Values estimated by a neural network for materials that may not exist (not simulated directly):

ML-r2SCAN+rVV10 run on Cu3Au(111)/wolframite-type InTaO4(010) interface (remark: this method failed a lab check) finished: work of adhesion (at most twice the metal's surface energy) = 1.2 J/m²
ML-r2SCAN+rVV10 run on TiN(001)/fluorite-type SrF2(111) interface (remark: this method failed a lab check) finished: work of adhesion (at most twice the metal's surface energy) = 0.5 J/m²
ML-r2SCAN+rVV10 run on Pd(111) on Nb-ended NbB2(0001) (aluminium diboride structure) (remark: this method failed a lab check) finished: work of adhesion (at most twice the metal's surface energy) = 3.6 J/m²
ML-r2SCAN+rVV10 run on V(110) on MoB(112) (α-MoB structure) (remark: this method failed a lab check) finished: work of adhesion (at most twice the metal's surface energy) = 5 J/m²
ML-r2SCAN+rVV10 run on Ba(110)/ζ-Fe2N-type V2C(111) interface (remark: this method failed a lab check) finished: work of adhesion (at most twice the metal's surface energy) = 0.8 J/m²
ML-r2SCAN+rVV10 run on Rh(001) on Pt2Si(101) (ThH2 structure) (remark: this method failed a lab check) finished: work of adhesion (at most twice the metal's surface energy) = 3.6 J/m²
ML-r2SCAN+rVV10 run on Be(0001)/CuAl2-type Ta2Si(112) interface (remark: this method failed a lab check) finished: work of adhesion (at most twice the metal's surface energy) = 3.5 J/m²
ML-r2SCAN+rVV10 run on Sn(100)/rhombohedral trifluoride-type AlF3(01−12) interface (remark: this method failed a lab check) finished: work of adhesion (at most twice the metal's surface energy) = 0.25 J/m²
ML-r2SCAN+rVV10 run on CoAl(110)/wurtzite-type AlN(10−10) interface (remark: this method failed a lab check) finished: work of adhesion (at most twice the metal's surface energy) = 2.4 J/m²
ML-r2SCAN+rVV10 run on Mg(0001)/MnP-type NiGe(111) interface (remark: this method failed a lab check) finished: work of adhesion (at most twice the metal's surface energy) = 1.3 J/m²
ML-r2SCAN+rVV10 run on Tl(0001)/orthorhombic perovskite-type LaInO3(100) interface (remark: this method failed a lab check) finished: work of adhesion (at most twice the metal's surface energy) = 0.7 J/m²
ML-r2SCAN+rVV10 run on TiN(001)/scheelite-type CaMoO4(001) interface (remark: this method failed a lab check) finished: work of adhesion (at most twice the metal's surface energy) = 0.9 J/m²
ML-r2SCAN+rVV10 run on Re(0001)/SiC(11−20) (4H type) interface (remark: this method failed a lab check) finished: work of adhesion (at most twice the metal's surface energy) = 3.6 J/m²
ML-r2SCAN+rVV10 run on Ag(111)/scheelite-type PbWO4(001) interface (remark: this method failed a lab check) finished: work of adhesion (at most twice the metal's surface energy) = 0.5 J/m²
ML-r2SCAN+rVV10 run on Pd(001)/Ta-terminated CuAl2-type Ta2B(001) interface (remark: this method failed a lab check) finished: work of adhesion (at most twice the metal's surface energy) = 4.1 J/m²
ML-r2SCAN+rVV10 run on CuPd(110)/TiO2-terminated cubic perovskite-type BaTiO3(001) interface (remark: this method failed a lab check) finished: work of adhesion (at most twice the metal's surface energy) = 1.4 J/m²
ML-r2SCAN+rVV10 run on Bi(0001)/ZrO2(210) (polar orthorhombic hafnia type) interface (remark: this method failed a lab check) finished: work of adhesion (at most twice the metal's surface energy) = 0.47 J/m²
ML-r2SCAN+rVV10 run on CuAu(101)/ilmenite-type ZnTiO3(0001) interface (remark: this method failed a lab check) finished: work of adhesion (at most twice the metal's surface energy) = 1.0 J/m²
ML-r2SCAN+rVV10 run on Cd(0001)/orthorhombic perovskite-type CaSnO3(001) interface (remark: this method failed a lab check) finished: work of adhesion (at most twice the metal's surface energy) = 0.7 J/m²
ML-r2SCAN+rVV10 run on V(110)/wolframite-type ZnWO4(010) interface (remark: this method failed a lab check) finished: work of adhesion (at most twice the metal's surface energy) = 2.5 J/m²
ML-r2SCAN+rVV10 run on NiAl(110)/Si-terminated A15-type Mo3Si(110) interface (remark: this method failed a lab check) finished: work of adhesion (at most twice the metal's surface energy) = 3.2 J/m²
ML-r2SCAN+rVV10 run on Cd(0001)/orthorhombic perovskite-type YAlO3(001) interface (remark: this method failed a lab check) finished: work of adhesion (at most twice the metal's surface energy) = 0.7 J/m²
ML-r2SCAN+rVV10 run on CuZn(110)/YB-terminated aluminium diboride-type YB2(11−21) interface (remark: this method failed a lab check) finished: work of adhesion (at most twice the metal's surface energy) = 2.8 J/m²
ML-r2SCAN+rVV10 run on Ga(010)/B-terminated aluminium diboride-type ScB2(0001) interface (remark: this method failed a lab check) finished: work of adhesion (at most twice the metal's surface energy) = 2.6 J/m²